These notes report only estimates from a machine-learned model of what the named methods would give, not calculations or measurements. Some random noise has been added.

ML-predicted r2SCAN+rVV10 predicts the interfacial work of separation for Ru(0001) on rutile-structured RuO2(110) with 0.20 ML of nitrogen between them (remark: this method has passed no lab check, and failed one on pairs that react) to be 1.5 J/m².
For an overlayer of Tl(0001) on rock salt-structured KBr(001) with 8.6 atoms/nm² of magnesium at the buried interface (remark: not checked against measurements), the ML-predicted r2SCAN impurity-modified work of separation is 0.4 J/m².
The value we adopt for the ML-predicted r2SCAN segregation energy (energy change on moving the dopant from inside the semiconductor to its most stable interface site) of substitutional gallium at the interface that Ge(110) forms with LaSi (FeB type) (remark: an idealized interface) is -0.2 eV.
The binding energy (positive if they attract) (between neutral defects) obtained with ML-predicted HSE06 for a Sn–Te defect pair (Sn_Ti–Te_O) in rutile titanium dioxide is 0.6 eV.
For Be on In's site next to Si on O's site in bixbyite In2O3 (Ia-3), we find the ML-predicted HSE06 pairing energy (neutral defects, isolated defects minus complex) to be 4.02 eV.
For the film-substrate work of separation (including relaxation, with the impurity remaining on the surface where it is more stable) of Cu3Au(111) in contact with rhombohedral trifluoride-structured AlF3(10-10) across an interface containing a sheet density of 1.3e15 fluorine atoms per cm² (remark: this method failed a lab check: a work of adhesion's change between two substrates), ML-predicted r2SCAN+rVV10 yields 0.5 J/m².
The E_b for neutral pair from neutral constituents (energy cost of separating the pair) obtained with ML-predicted HSE06 for gold incorporated on the yttrium sublattice complexed with interstitial gold (Au_Y–Au_i) in cubic Y2O3 is 3.4 eV.
ML-predicted HSE06 puts the pair binding energy for neutral defects (> 0 is attractive) for Mn incorporated on the Ga sublattice next to Co in an interstitial position in CuAu-I ordered In0.5Ga0.5As (P-4m2, no. 115, ordered alloy) at 1.5 eV.
The ML-predicted HSE06 number for the neutral binding energy (referenced to the two isolated neutral defects, positive if pairing is favoured) of the first-neighbour pair formed by the sulfur adatom and an added ruthenium atom on top of the layer in monolayer MoSe2 is 2.3 eV.
Entry for the CoAl(110)/V-terminated aluminium diboride-structured VB2(0001) stack with 2.4e14 atoms/cm² of carbon between the layers (remark: not checked against measurements): ML-predicted r2SCAN relaxed adhesion energy (work per area to split the interface, minimized over which surface keeps the impurity) = 4.40 J/m².
We report the ML-predicted r2SCAN+rVV10 relaxed separation energy per unit area for B-terminated aluminium diboride-structured NbB2(0001) coated with Pb(001), with chlorine impurities at 4.0e14 cm⁻² at the boundary (remark: this method has passed no lab check, and failed one on pairs that react) as 1.1 J/m².
In the case of the defect in diamond-cubic germanium made by adding interstitial molybdenum to the vacancy-centred As3V cluster, the interstitial detachment energy (cost of moving the added interstitial far from the cluster, all species neutral) from ML-predicted HSE06 is 2.7 eV.
